Surrogate-model predictions

ML-HSE06 predicts that a Hf substitutional on Ge paired with a Li substitutional on Ge (Hf_Ge–Li_Ge) in tetragonal GeO₂ (remark: shallow levels aren't counted) has a (+1/0) defect level above the top of the valence band of 0.53 eV.

ML-predicted HSE06 predicts that a Li substitutional on Ga paired with a Mo substitutional on Ga (Li_Ga–Mo_Ga) in monoclinic Ga₂O₃ (remark: shallow levels aren't counted) has a (-1/-2) defect level above the top of the valence band of 4.08 eV.

ML-estimated HSE06 predicts that Nb on Sr's site next to Si on Sr's site in tetragonal SrTiO3 (space group I4/mcm) (remark: shallow levels aren't counted) has a (+5/+4) defect level above the top of the valence band of 2.38 eV.

ML-HSE06 gives a Ga substitutional on Zr paired with a S substitutional on O (Ga_Zr–S_O) in monoclinic O₂Zr (space group No. 14) (remark: shallow levels aren't counted) a (+3/+1) defect level above the top of the valence band of 1.94 eV.

ML-HSE06 gives a Lu substitutional on Hf paired with a Se substitutional on O (Lu_Hf–Se_O) in monoclinic HfO₂ (remark: shallow levels aren't counted) a (+5/+3) defect level above the top of the valence band of 1 eV.

surrogate HSE06 gives a N substitutional on S paired with a Zn substitutional on Mo (N_S–Zn_Mo) in molybdenite (MoS₂) (space group No. 194) (remark: shallow levels aren't counted) an acceptor ionization energy (0/-1) of 0.19 eV.

ML-estimated HSE06 gives a vacancy of O next to interstitial H in α-quartz SiO2 (space group P3221) (remark: shallow levels aren't counted) an acceptor ionization energy (0/-1) of 5.58 eV.

ML-HSE06 predicts that interstitial Cu next to interstitial Cu in alpha-Al2O3 (space group R-3c) (remark: shallow levels aren't counted) has a (+2/0) defect level above the top of the valence band of 6.38 eV.

estimated HSE06 gives the As vacancy paired with the As vacancy (V_As–V_As) in B3 AlAs (remark: shallow levels aren't counted) a (0/-2) defect level above the top of the valence band of 1.58 eV.

ML-HSE06 gives a Re substitutional on B paired with a Re substitutional on B (Re_B–Re_B) in c-BN (remark: shallow levels aren't counted) a (+3/+2) defect level above the top of the valence band of 1.25 eV.

ML-estimated HSE06 predicts that O on N's site next to Sc on Si's site in beta-Si3N4 (space group P63/m) (remark: shallow levels aren't counted) has a (-2/-4) defect level above the top of the valence band of 5.72 eV.

ML-predicted HSE06 gives a substitutional Ag atom paired with a substitutional Al atom (Ag_Si–Al_Si) in diamond cubic Si (remark: shallow levels aren't counted) an acceptor ionization energy (0/-1) of 0.62 eV.

ML-predicted HSE06 predicts that an I substitutional on O paired with C in an interstitial position (I_O–Cᵢ) in cubic Cu₂O (space group No. 224) (remark: shallow levels aren't counted) has a (+2/+1) defect level above the top of the valence band of 0.1 eV.

ML-estimated HSE06 predicts that a Sr substitutional on Si paired with a Zn substitutional on Si (Sr_Si–Zn_Si) in sinoite (N₂OSi₂) (remark: shallow levels aren't counted) has an acceptor ionization energy (0/-1) of 1.74 eV.

ML-predicted HSE06 gives an As substitutional on Si paired with Cu in an interstitial position (As_Si–Cuᵢ) in zinc-blende Si₀.₅Ge₀.₅ (ordered alloy phase) (remark: shallow levels aren't counted) a (+2/0) defect level above the top of the valence band of 0.59 eV.

ML-estimated HSE06 gives a Mo substitutional on C paired with H in an interstitial position (Mo_C–Hᵢ) in 3C-CSi (remark: shallow levels aren't counted) a (+3/+1) defect level above the top of the valence band of 0.59 eV.

ML-predicted HSE06 gives a Ta substitutional on Be paired with the O vacancy (Ta_Be–V_O) in wurtzite BeO (space group No. 186) (remark: shallow levels aren't counted) a (+1/0) defect level above the top of the valence band of 6.14 eV.

surrogate HSE06 predicts that a P substitutional on In paired with a Si substitutional on Ga (P_In–Si_Ga) in CuAu-I ordered In₀.₅Ga₀.₅As (ordered alloy phase) (remark: shallow levels aren't counted) has a (+3/+2) defect level above the top of the valence band of 0.17 eV.

ML-HSE06 predicts that the In vacancy paired with O in an interstitial position (V_In–Oᵢ) in zinc-blende InP (remark: shallow levels aren't counted) has a (+1/0) defect level above the top of the valence band of 0.41 eV.

estimated HSE06 gives a Fe substitutional on Zr paired with a W substitutional on Hf (Fe_Zr–W_Hf) in monoclinic ordered Hf₀.₅Zr₀.₅O₂ (space group No. 7) (ordered alloy phase) (remark: shallow levels aren't counted) a (-4/-5) defect level above the top of the valence band of 5.27 eV.

estimated HSE06 gives Fe on Al's site next to interstitial Li in wurtzite AlN (space group P63mc) (remark: shallow levels aren't counted) a (+1/0) defect level above the top of the valence band of 2.45 eV.

estimated HSE06 predicts that Cd on C's site next to O on C's site in C (space group Fd-3m) (remark: shallow levels aren't counted) has a (+2/+1) defect level above the top of the valence band of 0.05 eV.

estimated HSE06 predicts that S on O's site next to Zn on In's site in bixbyite In2O3 (space group Ia-3) (remark: shallow levels aren't counted) has a (+1/-1) defect level above the top of the valence band of 2.07 eV.

estimated HSE06 gives F on O's site next to interstitial Co in HfSiO4 (space group I41/amd) (remark: shallow levels aren't counted) a (+4/+3) defect level above the top of the valence band of 0.38 eV.